compound, space group, case, theory, remark, result
La24H26PO4, P-1, -, ML-r²SCAN+rVV10, -, energy of formation -1.01 eV/atom
BiMgVO5, "P2_1/c, no. 14", "N replacing O, growth conditions giving the lowest defect formation energy", ML-r²SCAN with HSE06 band edges, further charges may be stable, formation energy with Fermi level in mid gap 3.08 eV
Y2CuPdO6, P21/c, -, ML-r²SCANh, -, static permittivity 17.0
SnCoP, "F-43m, no. 216", -, ML-HSE, -, estimated band gap 0.00 eV
interface of NaSbO3 with LaScO3 grown on PbSn0.75Ti0.25O3(001), -, -, an ML model of a dielectric-dependent hybrid+SOC, this method failed a lab check, electron barrier from the first layer into the second 3.85 eV
interface of Ga0.5In0.5As with Ga0.3125In0.6875P grown on AlAs0.77Sb0.23(110), -, -, ML-HSE06+SOC, this method failed a lab check, hole barrier from the first layer into the second 0.51 eV
CuGa5S8, "F-43m, no. 216", "Ga antisite on the Cu site, growth conditions giving the lowest defect formation energy", ML-r²SCAN with HSE06 band edges, further charges may be stable, formation energy with Fermi level in mid gap -0.65 eV
InSI, R3m, (0001) surface, ML-r²SCAN+rVV10, -, surface energy 0.11 J/m2
BeO, "Fm-3m, no. 225", "neutral O vacancy defect, in the oxygen-rich limit", ML-r²SCAN+U, -, defect formation energy 8.04 eV
"magnesium aluminum tantalum silicon oxide glass (Al/(Mg+Al+Ta+Si) = 0.3, Ta/(Mg+Al+Ta+Si) = 0.16, Si/(Mg+Al+Ta+Si) = 0.1)", -, -, ML-HSE, a learned potential made the glass, estimated gap with tail states 5.17 eV
V2SiO6, "Cm, no. 8", -, ML-r²SCAN, -, mean linear thermal expansion at 300 K 4.8 ppm/K
Cu(001) coating on anatase-type TiO2(001), -, -, ML-r²SCAN+rVV10 with HSE06 band edges, -, electron barrier 0.16 eV
monolayer ZrNCl on NiSi2(110), -, -, ML-r²SCAN+rVV10, -, unrelaxed work of separation 0.28 J/m²
Hf5Ta2CrRu2Rh4, Cmcm, (021) surface, ML-r²SCAN, -, work function 3.76 eV
V2O3F3, "P1, no. 1", -, ML-r²SCAN+U, -, shear modulus 41.1 GPa
BaIn2O4, "Pna2_1, no. 33", -, ML-r²SCAN, -, energy of formation -2.07 eV/atom
CaScAlSiO6, "C2, no. 5", -, ML-r²SCAN, without LO-TO splitting, top optical phonon 980 cm-1
Mg12Ti2Al4Cu6Pd3, "C2/m, no. 12", -, ML-r²SCAN, -, plasma frequency 3.11 eV
LiIn3Sb2Te2, "P-4m2, no. 115", (1 1 4) slab, an ML model of the study of adsorption in HSE06 (starting from r²SCAN+rVV10's structures), -, adsorption energy of S by HSE06 0.07 eV
MgB4, "C2/m, no. 12", -, ML-r²SCAN+rVV10, -, energy of formation -0.13 eV/atom
Li6CaMg4Nb2Ni3, "I4/mmm, no. 139", -, ML-GGA-PBEsol, -, shear modulus 23.5 GPa
Mg5Si3, "P4/ncc, no. 130", -, ML-r²SCAN, -, plasma frequency 2.99 eV
Cd2I3Cl, "Pm, no. 6", -, ML-r²SCAN+rVV10, -, estimated band gap 2.69 eV
AuNi(010) (Cmcm) with a HfTe2(0001) (P-3m1) overlayer, -, -, ML-r²SCAN+rVV10, this method failed a lab check, work of separation 0.93 J/m²